Provenance: each value below was estimated by a machine-learned model emulating the named method, and none was calculated or measured. Some random noise has been added.

For an interstitial Mo atom at the interface that Si(001) forms with amorphous Y0.8Sr0.2O1.4 (remark: an idealized interface; a learned potential made the glass), we find the estimated r2SCAN energy of segregation (dopant at the optimal interface site minus dopant in the semiconductor) to be 0.2 eV.
In the estimated r2SCAN description of the LuSi/SiGe(001) heterointerface hosting substitutional C (remark: an idealized interface), the best-site segregation energy (interface minus semiconductor interior) is 0.0 eV.
For one S atom in an interstitial position at the interface between RhSi (FeSi type) and Si(001) (remark: an idealized interface), the segregation energy (minimum dopant energy over interface sites minus its energy within the semiconductor) expected from estimated r2SCAN is -1.5 eV.
In this work, the dopant segregation energy (positive if the dopant prefers the semiconductor interior to every interface site) for substitutional Mg at the junction of ZrPt3 and SiGe(001) (remark: an idealized interface) at the estimated r2SCAN level is about -0.9 eV.
The value we adopt for the estimated r2SCAN interfacial dopant segregation energy of a substitutional Mg atom located at the Ge(111)/Ru (hcp) boundary (remark: an idealized interface) is about -1.88 eV.
As for Bi on the Si sublattice at the interface of SiGe(110) with an overlayer of VNi2Ga (relaxed from COD 1522462) (remark: an idealized interface), the segregation energy per dopant atom with estimated r2SCAN comes out at -0.64 eV.
What does estimated r2SCAN give for the segregation energy (minimum dopant energy over interface sites minus its energy within the semiconductor) of substitutional Mg at the Si(110) face beneath a layer of SrGe (remark: an idealized interface)? about -2.4 eV.
